A fitted model's guesses for possibly hypothetical materials (not calculations):

Crystal; Method; Remark; Result
amorphous Tm0.7Ca0.3O1.35 on GaN; ML-r²SCAN with hybrid band edges; "a learned potential made the glass; this method failed a lab check; 4f levels left out"; CBO (Tm0.7Ca0.3O1.35 minus GaN) 1.39 eV
a-La0.6Y0.4O0.91N0.39 in contact with 4H-SiC; ML-r²SCAN with hybrid band edges; "a learned potential made the glass; this method failed a lab check"; CBO (La0.6Y0.4O0.91N0.39 minus 4H-SiC) -0.40 eV
amorphous Dy2O3 on 4H-SiC; ML-r²SCAN with hybrid band edges; "a learned potential made the glass; this method failed a lab check; 4f levels left out"; CBO (Dy2O3 minus 4H-SiC) -0.31 eV
a-DyInO3 in contact with Ge; ML-r²SCAN with hybrid band edges; "a learned potential made the glass; this method failed a lab check; 4f levels left out"; CBO (DyInO3 minus Ge) 0.66 eV
amorphous P0.8Ba0.2O2.2 on GaN; ML-r²SCAN with hybrid band edges; "a learned potential made the glass; this method failed a lab check"; CBO (P0.8Ba0.2O2.2 minus GaN) 4.30 eV
a-Si0.8Lu0.2O1.9 in contact with In2AsP; ML-r²SCAN with hybrid band edges; "a learned potential made the glass; this method failed a lab check"; CBO (Si0.8Lu0.2O1.9 minus In2AsP) 4.32 eV
a-Zr0.9Hf0.1O2 in contact with GaN; ML-r²SCAN with hybrid band edges; "a learned potential made the glass; this method failed a lab check"; CBO (Zr0.9Hf0.1O2 minus GaN) 1.33 eV
amorphous La2Zr2O7 on GaAs; ML-r²SCAN with hybrid band edges, after melting in r²SCAN; this method failed a lab check; CBO (La2Zr2O7 minus GaAs) 1.89 eV
a-Ta0.6In0.4O2.1 in contact with 4H-SiC; ML-r²SCAN with hybrid band edges; "a learned potential made the glass; this method failed a lab check"; CBO (Ta0.6In0.4O2.1 minus 4H-SiC) -0.22 eV
amorphous Ti0.6Sc0.4O1.31N0.33 on GaAs; ML-r²SCAN with hybrid band edges; "a learned potential made the glass; this method failed a lab check"; CBO (Ti0.6Sc0.4O1.31N0.33 minus GaAs) 0.64 eV
amorphous Ho0.9Al0.1O1.5 on GaN; ML-r²SCAN with hybrid band edges; "a learned potential made the glass; this method failed a lab check; 4f levels left out"; CBO (Ho0.9Al0.1O1.5 minus GaN) 1.42 eV
a-Sc0.6Ge0.4O1.46N0.16 in contact with 4H-SiC; ML-r²SCAN with hybrid band edges; "a learned potential made the glass; this method failed a lab check"; CBO (Sc0.6Ge0.4O1.46N0.16 minus 4H-SiC) 0.47 eV